# Predictions of a model fitted to DFT for possibly hypothetical materials

Crystal & Symmetry & System & Theory & Remark & Result \\
\hline
Ca$_{6}$Pd$_{2}$Ga & Immm & (011)-oriented surface & an ML model of the study of adsorption in HSE06 (starting from r2SCAN's structures) & - & adsorption energy of CO by HSE06 -1.21 eV \\
Ta$_{2}$AlC on top of Ga$_{2}$AsSb (110) & - & - & ML-DFT (r2SCAN) & - & interface energy 0.75 J/m² \\
cubic gallium antimonide (110) with a monoclinic molybdenum dioxide (010) overlayer & - & - & ML-r2SCAN+rVV10 with HSE06 band edges & this method failed a lab check & electron barrier 0.55 eV \\
NiGe & Pnma & Ge_Ni + Ni_Ge antisite pair, charge: 0 & ML-DFT (r2SCAN) & - & energy to exchange two nearby atoms 2.67 eV \\